Estimates for ideal, clean interfaces

strontium(111)/gallium oxide (100) (β-gallia type) was studied in estimated r2SCAN+rVV10 (remark: this method failed a lab check: a work of adhesion's change between two substrates), where its separation work equals 1.35 J/m².
Within estimated r2SCAN+rVV10, titanium trialuminide (101) on top of vanadium aluminum carbide (0001) is found to have an ideal work of separation (W$_{sep}$) of 4.2 J/m².
Within estimated r2SCAN+rVV10, strontium orthotitanate (001) on top of cadmium cyanamide (01$\bar{1}$2) is found to have an ideal work of separation (W$_{sep}$) of 0.57 J/m².
Within estimated r2SCAN+rVV10, beryllium(0001) on top of Ca$_2$AsI(0001) (remark: this method failed a lab check: work of separation) is found to have an ideal work of separation (W$_{sep}$) of 0.23 J/m².